Estimated by a model fitted to DFT

formula  method  remark  work of separation [J/m2]
cubic LaH2(111)/tetragonal Nb5Se4(100)  ML-estimated r2SCAN+rVV10  -  1.14
cubic TiCoSb(110)/tetragonal MgF2(101)  ML-estimated r2SCAN+rVV10  -  0.68
F-43m GaN(110) on P-4m2 HgCdTe2(112) [zincblende (110)]  ML-estimated r2SCAN+rVV10  -  0.86
TiN(001)/β-gallia-type Ga2O3(010) interface  ML-estimated r2SCAN+rVV10  this method failed a lab check: a work of adhesion's change between two substrates  1.97